Learned estimates of DFT results for materials that may not exist

ML-r2SCAN run on Sr2Rh5Cu5 (Pmmm, #47) finished: unscreened plasma energy of free electrons = 3.47 eV
ML-r2SCAN run on InSn5 (P-1, #2) finished: unscreened plasma energy of free electrons = 9.13 eV
ML-r2SCAN run on Cu5In (C2, #5) finished: unscreened plasma energy of free electrons = 8.07 eV
ML-r2SCAN run on Zr2NiFe3Si4 (P-4m2, #115) finished: unscreened plasma energy of free electrons = 2.63 eV
ML-r2SCAN run on BaSr2Ca3Al3 (Pnma, #62) finished: unscreened plasma energy of free electrons = 1.61 eV
ML-r2SCAN run on Sr2MgIn (Cmcm, #63) finished: unscreened plasma energy of free electrons = 2.70 eV
ML-r2SCAN run on Sc2ZrAu2 (P4/mbm) finished: unscreened plasma energy of free electrons = 2.64 eV
ML-r2SCAN run on LaIn2Ni2Sb2Pt7 (Pm, #6) finished: unscreened plasma energy of free electrons = 3.25 eV
ML-r²SCAN+rVV10 run on IrS5 (P21/m, #11) finished: unscreened plasma energy of free electrons = 2.28 eV
ML-r2SCAN run on Ti9Al9Zn2Ni4 (R3, #146) finished: unscreened plasma energy of free electrons = 1.70 eV
ML-r2SCAN run on Hf7Rh2Sn2 (P3, #143) finished: unscreened plasma energy of free electrons = 2.84 eV
ML-r2SCAN run on Sc2IrPt (Fm-3m, #225) finished: unscreened plasma energy of free electrons = 6.61 eV
ML-r2SCAN run on Ac5Sb24 (I-43m, #217) finished: unscreened plasma energy of free electrons = 1.84 eV
ML-r2SCAN run on Sr2Au4In5 (Immm, #71) finished: unscreened plasma energy of free electrons = 4.62 eV
ML-r2SCAN run on Al6ZnGa2Pt24 (Pm-3m, #221) finished: unscreened plasma energy of free electrons = 4.16 eV
ML-r2SCAN run on Cu5Ge (Cmmm) finished: unscreened plasma energy of free electrons = 7.89 eV